A fitted model's guesses for possibly hypothetical materials (not calculations):

Li2YCo6In in R-3m
functional: ML-r2SCAN
estimated energy gap: 0.00 eV

Sr2YMoO5N in Cmc21, (110) surface
functional: ML-r2SCAN
valence band maximum below the vacuum level: 5.20 eV

BaSr3Si2O8 in P21, neutral missing barium atom, Ba-rich
functional: ML-r2SCAN
formation energy: 9.76 eV

Ba3LiTi6O10 in P-1
functional: ML-HSE06
estimated energy gap: 0.25 eV

Pm-3m FeCo(110) on Pnnm Bi2O2S(110)
functional: ML-r2SCAN+rVV10 with HSE06 band edges
remark: this method failed a lab check
n-type Schottky barrier height: -0.32 eV

Rb2HgSnTeSeS2 in Cm
functional: ML-r2SCANh
electronic part of the relative permittivity (εel): 4.93

melt-quenched amorphous Ca0.4B0.36Hf0.15Ti0.09O1.42
functional: ML-r2SCAN+rVV10
remark: a learned potential made the glass
Young's modulus (Y): 76 GPa

Ba2HfSn in P21/m, (10-1) surface plane
functional: ML-r2SCAN
surface energy γ: 0.34 J m-2

InGaAs (62.5% In)/CdSSe (18.75% Se) heterostructure grown on GaSb(001)
functional: ML-HSE06 + spin-orbit coupling
remark: this method failed a lab check
conduction-band edge of the second layer above that of the first layer: 0.35 eV

In0.75Ga0.25As0.75Sb0.25/AlAsSb (37.5% Sb) heterostructure grown on GaAs(001)
functional: ML-HSE06 + spin-orbit coupling
remark: this method failed a lab check
valence-band edge of the first layer above that of the second layer: 0.51 eV

Ti3MoC4 in R-3m
functional: ML-r2SCAN
E_form: -0.78 eV/atom

Lu3FeAu7 in Cmcm
functional: ML-r2SCAN
bulk modulus: 120 GPa

NdRh2Al3 in P6/mmm, neutral missing neodymium atom, Nd-rich
functional: ML-r2SCAN
formation energy: 3.81 eV

Ca3Te2S in P21212
functional: ML-HSE06
electronic part of the relative permittivity (εel): 5.47

melt-quenched amorphous Nb0.53Al0.38Sc0.09O2.03
functional: ML-r2SCAN
remark: a learned potential made the glass
ε(0): 16.3

orthorhombic Te2SO7(010) on top of cubic Tl2PtCl6(100)
functional: ML-r2SCAN+rVV10 with HSE06 band edges
valence-band edge of the film above that of the substrate: -2.77 eV